Estimated by a model fitted to DFT

We ran surrogate r2SCAN on W migration by the interstitial mechanism in Al2O3 in C2/m (θ-phase, charge +4) and found that its activation energy for migration is 1.74 eV.
We ran estimated HSE06 on the first-neighbour pair formed by the Ag-on-Hf substitution and one Mo atom in place of a host Hf atom in monoclinic HfO2 (remark: shallow levels aren't counted) and found that its transition level above valence band (+2/+1) is 0.46 eV.
When the +2 state of Ba interstitial in bulk hexagonal BN is calculated with ML-predicted r2SCAN, the migration energy is 0.55 eV.
We ran ML-predicted r2SCAN on substitutional Hf on the Ge sublattice diffusing with a Ge vacancy [-2] in Ge in Fd-3m (diamond-cubic) and found that its migration enthalpy is 1.68 eV.
When Ba on Zr's site next to N on O's site in monoclinic ZrO2 in P21/c is calculated with surrogate HSE06, the binding energy for E_F pinned at the host's own trapped hole's level is 1 eV.
When an extra, interstitial lithium atom beside a fluorine interstitial in wurtzite ZnO is calculated with estimated HSE06, the neutral-state association energy is 2.77 eV.
We ran ML-estimated HSE06 on a Lu_Si substitution next to an extra, interstitial Na atom in quartz (SiO2) in P3221 (remark: shallow levels aren't counted) and found that its 0/-2 thermodynamic level (from VBM) is 7.39 eV.
We ran estimated HSE06 on In on Hf's site next to S on O's site in HfZrO4 in Pc (an ordered alloy) (remark: shallow levels aren't counted) and found that its transition level above valence band (+5/+3) is 1.22 eV.
We ran ML-HSE06 on the nearest-neighbour configuration of Fe at an interstitial site and As occupying one Si site in silicon and found that its binding energy with the Fermi level at the valence band's top is -0.45 eV.
When Cl on N's site next to Zn on Ga's site in wurtzite GaN is calculated with ML-predicted HSE06, the fixed-charge binding energy (q = +1) is 1.54 eV.
When W on Ga's site next to interstitial Fe in zinc-blende GaP in F-43m is calculated with surrogate HSE06, the binding energy for E_F pinned at mid-gap is 0.36 eV.
When one Fe atom in an interstitial position in the first coordination shell of Sc occupying one In site in zinc-blende InP is calculated with ML-estimated HSE06, the binding energy of the pair in charge state 0 is 0.15 eV.